| formula | space group | method | static refractive index n(0) |
|---|---|---|---|
| Br$_{7}$CsHg$_{3}$ | C2/m | ML-r²SCAN+rVV10 shifted to the HSE06 gap | 2.1 |
| H$_{5}$N$_{5}$O$_{3}$ | P2$_{1}$/c | ML-r²SCAN+rVV10 shifted to the HSE06 gap | 1.7 |